Estimated by a model fitted to DFT

crystal; method; remark; work of separation [J/m²]
tetragonal ditungsten boride (101)/tetragonal iron palladium (101); ML-r2SCAN+rVV10; -; 4.3
tetragonal nickel fluoride (110)/half-Heusler DyNiSb(100); ML-r2SCAN+rVV10; -; 1.3
rhombohedral TlErS2(0001)/monoclinic zinc pyrovanadate (110); ML-r2SCAN+rVV10; -; 0.3
hexagonal Pt2Si3(0001)/orthorhombic Ca3SiO(110); ML-r2SCAN+rVV10; this method failed a lab check: work of separation; 2.1
P4/mmm TiAlN2(110) [rock salt (100)] on Pm-3m NiAl(110); ML-r2SCAN+rVV10; -; 1.7
inverse perovskite Ti3AlN(100)/tetragonal trinickel phosphide (110); ML-r2SCAN+rVV10; -; 3.4
cubic boron phosphide (110)/monoclinic barium bismuthate (010); ML-r2SCAN+rVV10; -; 2
Fm-3m Pb(111) on R-3m YOF(0001); ML-r2SCAN+rVV10; this method failed a lab check: work of separation; 0.3